These calculated values have been blurred a little, so none is exact

When a pair made of calcium on the gallium site and calcium on the gallium site (Ca_Ga–Ca_Ga) in GaN is calculated with approximate HSE06, the Eb (Ca_Ga[−] + Ca_Ga[−] -> (Ca_Ga-Ca_Ga)[2−], energy cost of separating the pair) is -0.32 eV. When a pair made of a silicon monovacancy and interstitial lithium (V_Si–Li_i) in quartz (SiO2) [#154] is calculated with approximate HSE06 (remark: the host may rearrange around v_Si–Li_i(-1)), the (−/2−) thermodynamic transition level above the valence band edge is 4.16 eV.